Surrogate-model predictions

At the ML-predicted HSE06 level, a complex of one Hf atom in place of a host Si atom and S at a site normally held by O at nearest-neighbour separation in α-quartz SiO2 shows an energy lowering upon pairing, Hf_Si(0) + S_O(0) → Hf_Si–S_O(0) of 0.08 eV.
According to surrogate HSE06, an extra, interstitial Cr atom beside F at a N site in bulk hexagonal BN has an energy gain upon F_N(0) + Cr_i(0) → F_N–Cr_i(0) of 3.13 eV.
At the estimated HSE06 level, the Zn_Cd substitutional defect immediately neighbouring Br substituting for Te in zinc-blende CdTe shows a binding energy (Fermi level at mid-gap) of 0.08 eV.
At the ML-predicted HSE06 level, an extra, interstitial Si atom beside an extra, interstitial Fe atom in Si-I shows a binding energy (positive if they attract) (Fermi level at the valence band's top) of 0.1 eV.
At the estimated HSE06 level, the Ca_Ga-Lu_Ga complex in wurtzite GaN shows a binding energy at E_F = the conduction band's bottom of -0.05 eV.
According to surrogate HSE06, Cu at an interstitial site and a single Lu atom replacing In side by side in zinc-blende InP has a fixed-charge binding energy (q = +1) of 0.1 eV.
According to ML-HSE06, oxygen in place of one nitrogen atom next to tantalum substituting for silicon in beta-Si3N4 has an association energy for O_N(-1) + Ta_Si(+1) → O_N–Ta_Si(0) of 2.11 eV.
According to estimated HSE06, Ca at a site normally held by Y paired with In at a site normally held by Y at nearest-neighbour distance in bixbyite Y2O3 has a binding energy (positive if they attract) (Ca_Y(-1) + In_Y(-2) → Ca_Y–In_Y(-3)) of -0.42 eV.
At the ML-HSE06 level, a single Sc atom replacing Al with interstitial Fe as its nearest neighbour in α-Al2O3 shows a reaction energy gain for Sc_Al(0) + Fe_i(+3) → Sc_Al–Fe_i(+3) of 0.23 eV.
According to ML-estimated HSE06, Zn on Ga's site next to interstitial Co in zinc-blende GaAs (space group F-43m) has a binding energy for E_F pinned at the conduction band's bottom of 0.45 eV.
According to estimated HSE06, the Hf_i-Ni_i pair in polar orthorhombic HfO2 has an equilibrium binding energy at the host's own trapped hole's level of -4.08 eV.
At the ML-estimated HSE06 level, the first-neighbour pair formed by one N atom in place of a host C atom and the As-on-Si substitution in 3C-SiC (space group F-43m) shows a binding energy when E_F lies at the conduction band's bottom of 0.39 eV.
According to ML-predicted HSE06, a P_Ga substitution next to Zr in place of one Ga atom in β-Ga2O3 has a fixed-charge binding energy (q = +1) of 0.4 eV.
According to ML-estimated HSE06, the first-neighbour pair formed by Cl on the S sublattice and the As-on-S substitution in molybdenite (MoS2) (space group P63/mmc) has a binding energy with pair and constituents neutral of 1.06 eV.
At the estimated HSE06 level, fluorine replacing an oxygen atom paired with indium replacing a magnesium atom in periclase (MgO) shows a binding energy when E_F lies at the valence band's top of -0.64 eV.
At the ML-HSE06 level, P on In's site next to a vacancy of In in c-In2O3 shows a fixed-charge binding energy for P_In(+2) + v_In(-3) → P_In–v_In(-1) of 2.83 eV.
According to ML-predicted HSE06, a complex of antimony substituting for calcium and titanium replacing a calcium atom in CaF2 (space group Fm-3m) has a binding energy (attraction positive) for Sb_Ca(-1) + Ti_Ca(0) → Sb_Ca–Ti_Ca(-1) of 0.74 eV.
According to ML-HSE06, the Cl_i defect immediately neighbouring one Al atom in place of a host W atom in bulk 2H-WSe2 has a binding energy in the neutral charge state of 2.07 eV.
At the ML-predicted HSE06 level, a complex of an As_O substitution and substitutional Cl on the N sublattice in orthorhombic Si2N2O shows an equilibrium binding energy at mid-gap of 1.8 eV.
At the ML-estimated HSE06 level, the nearest-neighbour configuration of the Sc_Sn substitutional defect and Ga on the Sn sublattice in alpha-SnO shows a stabilization energy of the pair in Ga_Sn(0) + Sc_Sn(+1) → Ga_Sn–Sc_Sn(+1) of 0.11 eV.
According to surrogate HSE06, the Li interstitial and the B-on-Zr substitution on neighbouring sites in monoclinic ZrO2 (space group P21/c) has a pair binding energy for a Fermi level at the conduction band's bottom of 1.74 eV.
According to estimated HSE06, an aluminum atom occupying a carbon site paired with titanium substituting for carbon in diamond has a binding energy (positive if they attract) (between neutral defects) of 1.54 eV.
At the surrogate HSE06 level, the 1NN complex of Re on the Hf sublattice with the Na_Si substitutional defect in hafnon, HfSiO4 shows a binding energy (positive if they attract) (between neutral defects) of 5.65 eV.
According to surrogate HSE06, a zirconium vacancy beside an Al_Hf substitution in Hf0.5Zr0.5O2 in hafnia's polar orthorhombic form, with Hf and Zr in alternate (001) planes has a binding energy for Al_Hf(-1) + v_Zr(-4) → Al_Hf–v_Zr(-5) of -0.04 eV.